Estimates, from a fitted model

F (room temperature) — ML-estimated thermal conductivity λ: 4.02 W/m·K